Compound; Symmetry; Case; Theory; Remark; ε(0/+) − E_v [eV]
silver metagermanate (Ag2GeO3); P2_12_12_1, No. 19; chlorine on the oxygen site; ML-r2SCAN with HSE06 band edges; further charges may be stable; 1.2